Properties predicted by machine learning (not simulated directly):

ML-r2SCAN, quasi-harmonic to first order predicts that ZrMo6O20 [C2] has a mean linear thermal expansion coefficient at room temperature from r2SCAN of 9.8 10⁻⁶/K.

ML-r2SCAN+rVV10 gives TaB2(0001) [P6/mmm] on a NdTe(100) [Fm-3m] substrate (remark: this method failed a lab check) an interface separation energy of 2.35 J/m2.